crystal & symmetry & method & remark & result \\
\hline
Mn2ZnRu2PbI4O4 & Imma & ML-r2SCAN+U & - & heat of formation -1.04 eV per atom \\
trigonal Y$_3$Sc$_4$SnS$_6$ & P3m1 & ML-DFT (r2SCAN) & - & predicted band-gap energy 0.00 eV \\
monolayer InSe on Re(0001) & - & ML-r2SCAN+rVV10 with HSE06 band edges & this method failed a lab check & n-type Schottky barrier 0.68 eV \\
hexagonal Rh$_2$Fe$_3$Co & P6$_3$/mmc & ML-DFT (r2SCAN) & - & intraband plasma frequency 4.65 eV \\